# Surrogate-model predictions for known or invented materials (not simulated directly)

[ML-r²SCAN] Mn-Fe-Al compound MnFe14Al (Cmmm): predicted E_gap = 0.00 eV
[ML-r²SCAN+rVV10] C3H10N9FrO5 (Pc): predicted E_gap = 3.30 eV
[ML-r²SCAN+U] magnesium zinc cadmium oxide (Mg5Zn4CdO10) (P3m1): predicted E_gap = 1.59 eV
[ML-r²SCAN] La4Si2C (C2/m): predicted E_gap = 0.00 eV